Estimates, from a fitted model

Columns: ML-estimated band gap [electronvolts]; ML-estimated bulk modulus B [GPa]; ML-estimated highest zone-centre phonon frequency [THz]; ML-estimated ε_∞
In<sub>0.05</sub>Ga<sub>1.95</sub>S<sub>3</sub> | 3.02 46.2 12.3 5.4
Ba<sub>0.41</sub>Cd<sub>0.59</sub>Sb<sub>2</sub>Se<sub>4</sub> | 1.13 31.0 6.62 12
CsPbBr<sub>1.71</sub>Cl<sub>1.29</sub> | 2.56 17.5 4.50 3.9
Mg<sub>0.1</sub>Cr<sub>2</sub>Hg<sub>0.9</sub>Se<sub>4</sub> | 0.75 77 8.90 10
Bi2Se0.392Ni0.588S0.74Te1.22 | 0.18 39.9 7.46 21
H3NaSe2 | 3.81 11.7 74.3 3.3
Ru<sub>6</sub>Ca<sub>7</sub>O<sub>21</sub> | 0.30 175 20.5 9
C2O4Cl4Se3 (C2/c) | 3.12 10.5 45.6 3.5